Estimates, from a fitted model

Columns: ML-estimated band gap energy [electron volts]; ML-estimated high-frequency relative permittivity
Ba6Sm14Al4O33 | 4.8 4.07
NaBiSeS | 0.8 9.3
Rb0.2K1.8Bi8Se13 | 0.54 15.0
PrIn3RuSe8 | 0.9 8.9
CsTi3AlO8 | 3.4 4.03
LaSe1.2S0.8 | 1.4 9.1
Ag3SbSe3 | 1.6 9.8
Sb4TeC4 | 1.2 9.0